Output of a DFT surrogate for materials that may not exist (not simulated directly).

According to ML-r2SCAN with HSE06 band edges, a PtZn/GaN(0001) Schottky junction (remark: this method failed a lab check) has an electron barrier of 1.44 eV. According to ML-r2SCAN with HSE06 band edges, an YIr/GaP(001) Schottky junction (remark: this method failed a lab check) has an electron barrier of 0.88 eV. According to ML-r2SCAN with HSE06 band edges, a PdBi<sub>2</sub>/AlGaN<sub>2</sub>(000-1) Schottky junction (remark: this method failed a lab check) has an electron barrier of 2.76 eV. According to ML-r2SCAN with HSE06 band edges, a Sc<sub>3</sub>Si<sub>5</sub>/diamond(110) Schottky junction (remark: this method failed a lab check) has an electron barrier of 4.29 eV. According to ML-r2SCAN with HSE06 band edges, a W<sub>2</sub>B/c-BN(001) Schottky junction (remark: this method failed a lab check) has an electron barrier of 2.96 eV. At the ML-r2SCAN with HSE06 band edges level, a HfRh/InAlAs<sub>2</sub>(001) Schottky junction (remark: this method failed a lab check) shows an electron barrier of 0.45 eV. According to ML-r2SCAN with HSE06 band edges, a ScZn/ZnTe(110) Schottky junction (remark: this method failed a lab check) has an electron barrier of 0.78 eV. According to ML-r2SCAN with HSE06 band edges, NiB on α-Ga2O3(0001) (remark: this method failed a lab check) has an electron barrier of 0.68 eV. At the ML-r2SCAN with HSE06 band edges level, an YRh<sub>5</sub>/Si(110) Schottky junction, with Mg segregated at the interface (remark: this method failed a lab check) shows an electron barrier of 0.56 eV. According to ML-r2SCAN with HSE06 band edges, ZrRu2 on c-BN(001) (remark: this method failed a lab check) has an electron barrier of 3.59 eV. According to ML-r2SCAN with HSE06 band edges, a CuTe/Ge(110) Schottky junction (remark: this method failed a lab check) has an electron barrier of 0.54 eV. At the ML-r2SCAN with HSE06 band edges level, V2B3 on c-BN(110) (remark: this method failed a lab check) shows an electron barrier of 3.11 eV. At the ML-r2SCAN with HSE06 band edges level, VPd2 on Ge(111) (remark: this method failed a lab check) shows an electron barrier of 0.67 eV. At the ML-r2SCAN with HSE06 band edges level, a PtGe<sub>2</sub>/ZnO(10-10) Schottky junction (remark: this method failed a lab check) shows an electron barrier of 0.07 eV. According to ML-r2SCAN with HSE06 band edges, a ScIn<sub>3</sub>/AlN(0001) Schottky junction (remark: this method failed a lab check) has an electron barrier of 2.42 eV. According to ML-r2SCAN with HSE06 band edges, a Mo<sub>3</sub>Si/diamond(111) Schottky junction (remark: this method failed a lab check) has an electron barrier of 4.23 eV. According to ML-r2SCAN with HSE06 band edges, a HfMo<sub>2</sub>/AlGaN<sub>2</sub>(000-1) Schottky junction (remark: this method failed a lab check) has an electron barrier of 1.20 eV. At the ML-r2SCAN with HSE06 band edges level, a Zr<sub>5</sub>Te<sub>4</sub>/InP(001) Schottky junction (remark: this method failed a lab check) shows an electron barrier of 0.30 eV. According to ML-r2SCAN with HSE06 band edges, PdBi2 on GaSb(110) (remark: this method failed a lab check) has an electron barrier of 0.44 eV. According to ML-r2SCAN with HSE06 band edges, a CuAl<sub>2</sub>/ZnO(10-10) Schottky junction (remark: this method failed a lab check) has an electron barrier of -0.40 eV. According to ML-r2SCAN with HSE06 band edges, a PdSb<sub>2</sub>/c-BN(001) Schottky junction (remark: this method failed a lab check) has an electron barrier of 3.15 eV. At the ML-r2SCAN with HSE06 band edges level, a Fe<sub>3</sub>Si/Si(111) Schottky junction, with Ir segregated at the interface (remark: this method failed a lab check) shows an electron barrier of 0.54 eV. According to ML-r2SCAN with HSE06 band edges, an YTe/Ge(001) Schottky junction (remark: this method failed a lab check) has an electron barrier of 0.45 eV. At the ML-r2SCAN with HSE06 band edges level, a Ta<sub>3</sub>B<sub>4</sub>/InGaAs<sub>2</sub>(001) Schottky junction (remark: this method failed a lab check) shows an electron barrier of -0.03 eV.